ML estimates for real and hypothetical materials (not simulated directly)

Calculations on bilayer WS2 with ML-r2SCAN+rVV10 (remark: this method failed a lab check) yield a work of separation of 0.344 J/m².
With ML-r2SCAN+rVV10, we obtain for a bilayer of WSe2 (remark: this method failed a lab check) a work of separation of 0.350 J/m².
With ML-r2SCAN+rVV10, we obtain for a bilayer of AgC6S6H4O2 (remark: this method failed a lab check) a work of separation of 0.239 J/m².
Calculations on a bilayer of CaI2 with ML-r2SCAN+rVV10 (remark: this method failed a lab check) yield a work of separation of 0.163 J/m².
With ML-r2SCAN+rVV10, we obtain for a bilayer of Ti2PS2 (remark: this method failed a lab check) a work of separation of 0.371 J/m².
Calculations on bilayer FeO(OH) with ML-r2SCAN+rVV10 (remark: this method failed a lab check) yield a work of separation of 0.912 J/m².
With ML-r2SCAN+rVV10, we obtain for a bilayer of ZnMgGe2Se6 (remark: this method failed a lab check) a work of separation of 0.265 J/m².
With ML-r2SCAN+rVV10, we obtain for a bilayer of InTeBr (remark: this method failed a lab check) a work of separation of 0.203 J/m².
Calculations on bilayer MgAl2Se4 with ML-r2SCAN+rVV10 (remark: this method failed a lab check) yield a work of separation of 0.234 J/m².
Calculations on a bilayer of FeNiTe3 with ML-r2SCAN+rVV10 (remark: this method failed a lab check) yield a work of separation of 0.456 J/m².
Calculations on a bilayer of TcTe2 with ML-r2SCAN+rVV10 (remark: this method failed a lab check) yield a work of separation of 0.329 J/m².
With ML-r2SCAN+rVV10, we obtain for a bilayer of CrOCl (remark: this method failed a lab check) a work of separation of 0.238 J/m².
With ML-r2SCAN+rVV10, we obtain for a bilayer of MgSO3 (remark: this method failed a lab check) a work of separation of 0.313 J/m².
With ML-r2SCAN+rVV10, we obtain for bilayer TlGe3H3O3 (remark: this method failed a lab check) a work of separation of 0.329 J/m².
Calculations on a bilayer of Mn2WS4 with ML-r2SCAN+rVV10 (remark: this method failed a lab check) yield a work of separation of 0.349 J/m².
Calculations on bilayer NiTiS3 with ML-r2SCAN+rVV10 (remark: this method failed a lab check) yield a work of separation of 0.361 J/m².